Estimates, from a fitted model

Table. ML-estimated Debye temperature θ_D [K].
SeTeZn: 229
YHfTaTiP: 269
In2SiS5: 258
Mg2.95Zn0.05Sb2: 228
Nb0.97Zr0.03FeSb (F-43m): 377
Hf4Ga20.53S0.47: 284
SrRu2: 217
Tm3Co3Sb7: 264